an ML model of the study of adsorption in HSE06+D4 (starting from r2SCAN's structures) gives the (201) surface of Ce3HfO8 [C2/c] an adsorption energy of H by HSE06+D4 of -1.26 eV. an ML model of the study of adsorption in HSE06 (starting from r2SCAN's structures) predicts that a (110)-oriented surface of Lu3BiO6 [Ia-3, no. 206] has an adsorption energy of NH3 by HSE06 of -0.98 eV. an ML model of the study of adsorption in HSE06+D4 (starting from r2SCAN's structures) gives a (103)-oriented surface of ScCuAu [I4mm, no. 107] an adsorption energy of H by HSE06+D4 of -0.68 eV. ML-RPBE predicts that a (112)-oriented surface of CoGaAl [I4/mmm, no. 139] has an adsorption energy of CO by RPBE of -1.60 eV. ML-RPBE gives a (114)-oriented surface of MnNi7 [I4/mmm, no. 139] an adsorption energy of O by RPBE of -0.02 eV. ML-RPBE predicts that a (11-1)-oriented surface of Ca2Co2Y [C2/c, no. 15] has an adsorption energy of N by RPBE of -1.31 eV. an ML model of the study of adsorption in HSE06 (starting from r2SCAN's structures) gives a (111)-oriented surface of ZrMg4Rh [F-43m, no. 216] an adsorption energy of S by HSE06 of -2.97 eV. ML-RPBE gives a (131)-oriented surface of TiFe2Ga3 [Cmmm, no. 65] an adsorption energy of H by RPBE of -0.33 eV. ML-DFT-r2SCAN gives a (11-21)-oriented surface of SmAuCd [P-62m, no. 189] an adsorption energy of H2O by r2SCAN of -0.96 eV. ML-RPBE gives the (0001) surface of InAg3Au2 [R32] an adsorption energy of OH by RPBE of 0.62 eV. an ML model of the study of adsorption in HSE06 (starting from r2SCAN's structures) gives a (10-1)-oriented surface of CaWO4 [C2/c, no. 15] an adsorption energy of F by HSE06 of 1.86 eV. ML-RPBE predicts that the (121) surface of Co5SnPt2 [Immm] has an adsorption energy of H by RPBE of -0.37 eV. an ML model of the study of adsorption in HSE06 (starting from r2SCAN's structures) gives a (001)-oriented surface of Na5Cu7 [C2/m, no. 12] an adsorption energy of S by HSE06 of -1.80 eV. an ML model of the study of adsorption in HSE06 (starting from r2SCAN+rVV10's structures) predicts that a (010)-oriented surface of Ba2BiInS5 [Cmc21, no. 36] has an adsorption energy of O by HSE06 of 1.46 eV. ML-RPBE gives a (11-3)-oriented surface of Ba2CaWO6 [P21/c, no. 14] an adsorption energy of H by RPBE of 0.03 eV. ML-RPBE predicts that a (100)-oriented surface of Ga2Ru3Pt2 [P21/c, no. 14] has an adsorption energy of C by RPBE of 3.11 eV.